Estimates for ideal, clean interfaces

We ran surrogate r2SCAN+rVV10 on the Ca₄P₂O (001) [I4/mmm]/GdInO₃ (101̄0) [P6₃cm] interface and found that its ideal work of separation (W_sep) is 1.98 J m-2.
We ran surrogate r2SCAN+rVV10 on the Ru (0001)–SrSnO₃ (001) interface (remark: this method failed a lab check: a work of adhesion's change between two substrates) and found that its separation work is 2.18 J m-2.
We ran surrogate r2SCAN+rVV10 on the Co (111) [Fm3̄m]/Nb₅Te₄ (100) [I4/m] interface and found that its ideal work of separation (W_sep) is 1.03 J m-2.
When P21212 Pd7Se4(110) on I41/a SrZnF4(101) is calculated with surrogate r2SCAN+rVV10 (remark: this method failed a lab check: work of separation), the ideal work of separation (W_sep) is 0.67 J m-2.
When P63/mmc Pt2Si3(0001) on R-3m Al4C3(0001) is calculated with surrogate r2SCAN+rVV10 (remark: this method failed a lab check: work of separation), the ideal work of separation (W_sep) is 1.58 J m-2.
When the TiP₂S₆ (100) [Fdd2]/LaInO₃ (110) [Pnma] interface is calculated with surrogate r2SCAN+rVV10, the ideal work of separation (W_sep) is 0.81 J m-2.
When the TiS₃ (101̄) [P2₁/m]/CuInO₂ (112̄0) [R3̄m] interface is calculated with surrogate r2SCAN+rVV10, the ideal work of separation (W_sep) is 0.66 J m-2.
We ran surrogate r2SCAN+rVV10 on the Ag (111) [Fm3̄m]/Rb₂HgO₂ (101) [I4/mmm] interface (remark: this method failed a lab check: work of separation) and found that its ideal work of separation (W_sep) is 0.47 J m-2.
We ran surrogate r2SCAN+rVV10 on the Ra (110) [Im3̄m]/MoSi₂ (101) [I4/mmm] interface and found that its ideal work of separation (W_sep) is 1.82 J m-2.
We ran surrogate r2SCAN+rVV10 on the Sc₂C (0001) [P3̄m1]/PrMg (100) [Pm3̄m] interface and found that its ideal work of separation (W_sep) is 1.78 J m-2.
We ran surrogate r2SCAN+rVV10 on the Ni₃Se₂ (101̄1) [R32]/InSb (100) [F4̄3m] interface (remark: this method failed a lab check: work of separation) and found that its ideal work of separation (W_sep) is 0.66 J m-2.
We ran surrogate r2SCAN+rVV10 on the RbLaSe₂ (112̄0) [R3̄m]/BaMg₂As₂ (0001) [P3̄m1] interface and found that its ideal work of separation (W_sep) is 0.64 J m-2.
When the Co₂FeAl (110) [Fm3̄m]/CuInS₂ (101) [I4̄2d] interface is calculated with surrogate r2SCAN+rVV10 (remark: this method failed a lab check: work of separation), the ideal work of separation (W_sep) is 1.76 J m-2.
When the ZrB₁₂ (100) [Fm3̄m]/Si (100) [Fd3̄m] interface is calculated with surrogate r2SCAN+rVV10 (remark: this method failed a lab check: work of separation), the ideal work of separation (W_sep) is 2.86 J m-2.
We ran surrogate r2SCAN+rVV10 on Pm-3n Mo3Ga(100) on P-3m1 SnSe2(0001) (remark: this method failed a lab check: work of separation) and found that its ideal work of separation (W_sep) is 3.05 J m-2.
When the Zr₃Te (110) [I4̄]/Mo₃Ga (110) [Pm3̄n] interface is calculated with surrogate r2SCAN+rVV10, the ideal work of separation (W_sep) is 4.73 J m-2.
We ran surrogate r2SCAN+rVV10 on the LiRhO₂ (0001) [R3̄m]/NaScO₂ (0001) [R3̄m] interface and found that its ideal work of separation (W_sep) is 2.45 J m-2.
When the LaSn₃ (110) [Pm3̄m]/Al (111) [Fm3̄m] interface is calculated with surrogate r2SCAN+rVV10, the ideal work of separation (W_sep) is 1.25 J m-2.
We ran surrogate r2SCAN+rVV10 on Pm-3m TiRe(100) on P213 PtAl(100) and found that its ideal work of separation (W_sep) is 4.06 J m-2.
When the BaSnO₃ (100) [Pm3̄m]/Na₂HgO₂ (001) [I4/mmm] interface is calculated with surrogate r2SCAN+rVV10, the ideal work of separation (W_sep) is 0.97 J m-2.
When Zr(0001) on VC(110) (rock salt structure) is calculated with surrogate r2SCAN+rVV10 (remark: this method has passed no lab check, and failed one on pairs that react), the separation work is 5.7 J m-2.
We ran surrogate r2SCAN+rVV10 on F-43m BeSe(110) on R-3c Fe2O3(01-12) and found that its ideal work of separation (W_sep) is 1.3 J m-2.
When the TiSi₂ (010) [Cmcm]/SrTiO₃ (100) [Pm3̄m] interface is calculated with surrogate r2SCAN+rVV10 (remark: this method failed a lab check: work of separation), the ideal work of separation (W_sep) is 2.03 J m-2.
We ran surrogate r2SCAN+rVV10 on the NdSe (100) [Fm3̄m]/In (101) [I4/mmm] interface and found that its ideal work of separation (W_sep) is 1.08 J m-2.
When the Ti₅Al₂C₃ (0001) [R3̄m]/ScS (100) [Fm3̄m] interface is calculated with surrogate r2SCAN+rVV10, the ideal work of separation (W_sep) is 2.4 J m-2.
When the RhSi (100) [P2₁3]/K₂PdCl₆ (100) [Fm3̄m] interface is calculated with surrogate r2SCAN+rVV10 (remark: this method failed a lab check: work of separation), the ideal work of separation (W_sep) is 0.96 J m-2.
When the TiTe₂ (0001) [P3̄m1]/HfTe₃ (001) [P2₁/m] interface is calculated with surrogate r2SCAN+rVV10, the ideal work of separation (W_sep) is 0.28 J m-2.
When the CoAl (110)–RuB₂ (110) interface is calculated with surrogate r2SCAN+rVV10 (remark: this method has passed no lab check, and failed one on pairs that react), the separation work is 4.17 J m-2.
When the Ag₂ZnSnS₄ (001) [I4̄2m]/ZnSe (110) [F4̄3m] interface is calculated with surrogate r2SCAN+rVV10, the ideal work of separation (W_sep) is 0.44 J m-2.
We ran surrogate r2SCAN+rVV10 on the Hf (101̄0) [P6₃/mmc]/LiI (100) [Fm3̄m] interface (remark: this method failed a lab check: work of separation) and found that its ideal work of separation (W_sep) is 0.82 J m-2.
When the ScRh₃ (110) [Pm3̄m]/SrAg₅ (101̄0) [P6/mmm] interface is calculated with surrogate r2SCAN+rVV10, the ideal work of separation (W_sep) is 2.59 J m-2.
When the Ag₃Sn (001) [Pmmn]/Cd (0001) [P6₃/mmc] interface is calculated with surrogate r2SCAN+rVV10, the ideal work of separation (W_sep) is 1.2 J m-2.